Rough figures, taken from calculations and perturbed at random.

When Im-3m Nb(110) on Fm-3m Al(110) is treated with approximate r²SCAN+rVV10, the work of separation is 3.55 J/m².
This section concerns hexagonal Ho(10-10) deposited on cubic ZnS(100) (remark: this method failed a lab check: work of separation), whose work of separation in approximate r²SCAN+rVV10 is about 3.0 J/m².
Approximate r²SCAN+rVV10 puts the work of separation for CuZn(110) on W2B(101) (CuAl2 structure) at 3.8 J/m².
According to approximate r²SCAN+rVV10, the work of separation for cubic Co2MnSi(111) deposited on trigonal TiS2(0001) (remark: this method failed a lab check: work of separation) equals 2.69 J/m².
System: monoclinic NbSe3(10-1) deposited on trigonal Sm2O2S(0001) (remark: this method failed a lab check: work of separation); functional: approximate r²SCAN+rVV10; work of separation: 0.16 J/m².
Estimated work of separation for I4/mmm MoSi2(001) on P4/nmm ZrSiSe(001) (approximate r²SCAN+rVV10): about 0.7 J/m².
The approximate r²SCAN+rVV10 value of the work of separation for cubic SrZrO3(110) deposited on monoclinic SrBiO3(010) is 2.69 J/m².
